Estimates for ideal, clean interfaces

film of cubic ScPt<sub>3</sub> (110) on cubic SrTiO<sub>3</sub> (100)
functional: estimated r2SCAN+rVV10
remark: this method failed a lab check: work of separation
work of separation (WoS): 1.96 J/m2

film of PuBr3-type DyCl<sub>3</sub> (001) on rhombohedral NaInSe<sub>2</sub> (10-14)
functional: estimated r2SCAN+rVV10
work of separation (WoS): 0.26 J/m2